Rough figures, taken from calculations and perturbed at random

{"formula": "W", "sg": "Im-3m", "case": "Mn migration by the vacancy mechanism, bcc, on W's site, paired with a vacancy of W", "xc": "approximate DFT-r2SCAN", "migration energy (Em) for three-dimensional transport [eV]": 1.76}
{"formula": "Ga2O3", "sg": "C2/m", "case": "C migration by the interstitial mechanism, β-phase, charge +4", "xc": "approximate DFT-r2SCAN", "migration barrier height along [0 1 0] [eV]": 1.42}
{"formula": "yttrium oxyfluoride (YOF)", "sg": "R-3m, No. 166", "case": "zinc interstitial migration, rhombohedral, 2+ charge state", "xc": "approximate DFT-r2SCAN", "E_mig within the (0 0 1) plane [eV]": 2.52}
{"formula": "ZrO2", "sg": "P21/c", "case": "Pd migration by the interstitial mechanism, monoclinic, charge 0", "xc": "approximate DFT-r2SCAN", "E_mig within the (1 0 0) plane [eV]": 2.17}
{"formula": "beryllium oxide (BeO)", "sg": "P63mc, No. 186", "case": "tungsten interstitial migration, wurtzite, 2+ charge state, unpaired electrons: 2", "xc": "approximate DFT-r2SCAN", "E_mig within the (0 0 1) plane [eV]": 1.5}
{"formula": "tin dioxide (SnO2)", "sg": "P42/mnm, No. 136", "case": "arsenic interstitial migration, rutile, 3+ charge state", "xc": "approximate DFT-HSE06", "remark": "r2SCAN's barrier changed by -0.36 eV from the smaller supercell to the larger, so it may not be converged in the cell's size", "migration energy (Em) for three-dimensional transport [eV]": 1.64}
{"formula": "cadmium telluride (CdTe)", "case": "sulfur interstitial migration, neutral charge state", "xc": "approximate DFT-HSE06", "remark": "The final single points moved r2SCAN's barrier by +0.14 eV, so it depends on the k-points, or on which electronic state a run finds", "migration energy (Em) for three-dimensional transport [eV]": 0.07}
{"formula": "GaN", "sg": "P63mc", "case": "Sn migration by the interstitial mechanism, wurtzite, charge +4", "xc": "approximate DFT-HSE06", "remark": "In r2SCAN a form with the displaced host atom further from the guest, or the host further rearranged, lies up to 0.5 eV below the lowest compact form", "E_mig within the (0 0 1) plane [eV]": 2.07}